Rough figures, taken from calculations and perturbed at random

Compound; Symmetry; Case; Theory; Remark; Result
monoclinic HfO2; -; Sr_Hf substitutional defect directly beside substitutional Sn on the Hf site; approximate HSE06; "the host may rearrange around Sn_Hf–Sr_Hf(+1); a lower state of Sn_Hf–Sr_Hf(+1) may be missing; the host may rearrange around Sn_Hf–Sr_Hf(0)"; +1/0 thermodynamic level below the CBM 5.46 eV
4H-SiC; -; substitutional As on the Si sublattice paired with Cl in place of one C atom; approximate HSE06; -; +3/+2 transition level relative to the CBM (downward) 2.53 eV
hexagonal La2O3; -; F substituting for O paired with an extra, interstitial O atom; approximate HSE06; "F_O–O_i(-1) has rearranged away from the named sites; the host may rearrange around F_O–O_i(-3)"; -1/-3 transition level relative to the CBM (downward) 0.68 eV
β-Si3N4; P63/m; C_N substitution next to oxygen substituting for nitrogen; approximate HSE06; -; transition level below conduction band (+1/0) 4.26 eV